Surrogate-model predictions

Within ML-HSE06, a complex of Na at a site normally held by Zr and the O interstitial at nearest-neighbour separation in monoclinic ZrO2 (space group P21/c) (remark: shallow levels aren't counted) is found to have a +1/0 thermodynamic level (from VBM) of 1.12 eV.
Li at an interstitial site in the first coordination shell of interstitial N in monoclinic HfO2 was studied in ML-HSE06 (remark: shallow levels aren't counted), where its location of ε(0/-2) above the valence band edge equals 3.43 eV.
Within ML-estimated HSE06, the Se_O-H_i pair in α-quartz SiO2 (remark: shallow levels aren't counted) is found to have a +1/-1 level, VBM-referenced of 5.06 eV.
Within ML-predicted HSE06, substitutional Ta on the Al sublattice next to a vacancy on the Al site in theta-Al2O3 (remark: shallow levels aren't counted) is found to have an energy of the -2/-3 transition above the valence band top of 6.35 eV.
Within ML-estimated HSE06, a Na atom at an interstitial site beside substitutional Hf on the Al sublattice in 2H-AlN (remark: shallow levels aren't counted) is found to have a 0/-1 thermodynamic level (from VBM) of 5.33 eV.
An extra N atom between lattice sites with the In_Si substitutional defect as its nearest neighbour in silicon was studied in ML-estimated HSE06 (remark: shallow levels aren't counted), where its thermodynamic charge transition level (0/-1) from the valence band equals 1.12 eV.
Within estimated HSE06, a nearest-neighbor pair of a chromium interstitial and substitutional beryllium on the silicon sublattice in beta-Si3N4 (space group P63/m) (remark: shallow levels aren't counted) is found to have a E(+2/+1) − E_VBM of 0.56 eV.
Within ML-HSE06, a single O atom replacing C and Re on the C sublattice on neighbouring sites in 4H-SiC (space group P63mc) (remark: shallow levels aren't counted) is found to have a location of ε(+2/+1) above the valence band edge of 1.61 eV.
Within ML-predicted HSE06, an extra Be atom between lattice sites directly beside Re on the Ga sublattice in beta-Ga2O3 (space group C2/m) (remark: shallow levels aren't counted) is found to have a ε(+4/+3) − E_V of 1.9 eV.